Surrogate-model predictions

## cubic LaS(100) on a rock-salt LiI(110) substrate
ML-estimated r2SCAN+rVV10 results
remark: this method failed a lab check: work of separation
ideal work of separation (W_sep): 0.4 J m⁻²

## P4/nmm Ta2Se(001) on Fddd TiSi2(010)
ML-estimated r2SCAN+rVV10 results
ideal work of separation (W_sep): 0.6 J m⁻²

## Pm-3m TiIr3(111) on Pnma LaGaO3(110)
ML-estimated r2SCAN+rVV10 results
remark: this method failed a lab check: work of separation
ideal work of separation (W_sep): 1.9 J m⁻²

## α-V2C(010) on an orthorhombic Pd3B(110) substrate
ML-estimated r2SCAN+rVV10 results
ideal work of separation (W_sep): 4.2 J m⁻²

## Pm-3m YB6(111) on P-3m1 Co2AlSi2(01-11)
ML-estimated r2SCAN+rVV10 results
ideal work of separation (W_sep): 2.1 J m⁻²

## bcc K(111) on a cubic Nb3Pt(111) substrate
ML-estimated r2SCAN+rVV10 results
ideal work of separation (W_sep): 1.2 J m⁻²

## Pm-3m LuMg(110) on Fm-3m CaF2(110)
ML-estimated r2SCAN+rVV10 results
remark: this method failed a lab check: work of separation
ideal work of separation (W_sep): 1.2 J m⁻²

## hexagonal Mo2GaC(0001) on an orthorhombic LaScO3(100) substrate
ML-estimated r2SCAN+rVV10 results
remark: this method failed a lab check: work of separation
ideal work of separation (W_sep): 2.1 J m⁻²

## α-Ga(001) on a δ-Ni2Si(100) substrate
ML-estimated r2SCAN+rVV10 results
ideal work of separation (W_sep): 2.8 J m⁻²

## orthorhombic NbB(111) on a trigonal Ti2O(10-10) substrate
ML-estimated r2SCAN+rVV10 results
ideal work of separation (W_sep): 4.9 J m⁻²

## Cr(110) coating on TiO2-terminated BaTiO3(001)
ML-estimated r2SCAN+rVV10 results
remark: this method failed a lab check: a work of adhesion's change between two substrates
separation work: 2.4 J m⁻²

## hexagonal TiB2(0001) on a fcc Cu(111) substrate
ML-estimated r2SCAN+rVV10 results
ideal work of separation (W_sep): 4.3 J m⁻²